Estimates, from a fitted model

# ML-estimated direct gap [electronvolts]; ML-estimated volume per atom [Å³/atom]; ML-estimated Debye temperature [K]
SiTe3Rh, 1.05, 26, 200
CaTbCuSe3, 2.20, 23, 240
Pb0.69Sr0.31TiO3, 3.41, 12.4, 380
ScInS3, 2.85, 23, 270
GeS0.81Se0.19, 1.49, 21, 260
SrTi7Cu3N2O15, 1.94, 11.4, 520
R-3m ReNCl, 1.75, 16.0, 270
Co2Ga2S5, 1.33, 18.0, 290
TbAg2I5, 2.57, 36, 110
Si2Ru, 1.04, 13.8, 600
B0.8Mn0.2N, 3.43, 9.1, 780
Ag2EuI5, 1.34, 36, 100
Sn0.76In0.24S, 1.48, 24, 220
Sm3Be6Sb7, 0.99, 22, 290
P2/c Ni0.95Cr0.05WO4, 2.85, 10.6, 430
Ag2BS3, 2.70, 18.9, 200